Values estimated by a neural network for known or invented materials

Calculations on the Re impurity in Mo at T = 500 K with ML-r²SCAN yield a free energy of grain boundary segregation of -0.33 eV.
Calculations on amorphous Fe-B-Sc (36 at.% B and 8 at.% Sc, balance Fe) with ML-r²SCAN (remark: a learned potential made the glass) yield an E_form of -0.09 eV per atom.
Calculations on amorphous Co-B-Fe-Ta (21 at.% B, 17 at.% Fe and 15 at.% Ta, balance Co) with ML-r²SCAN (remark: a learned potential made the glass; the modulus is about 15% above a fully relaxed glass's) yield a Young's modulus (Y) of 192 GPa.
With ML-HSE06 + spin-orbit coupling, we obtain for the Hg0.6875Zn0.3125S0.5Te0.5/In0.125Al0.6875Ga0.1875As0.625Sb0.375 heterojunction, pseudomorphic on GaSb(001) (remark: this method failed a lab check) a barrier height for electrons going from Hg0.6875Zn0.3125S0.5Te0.5 to In0.125Al0.6875Ga0.1875As0.625Sb0.375 of 1.04 eV.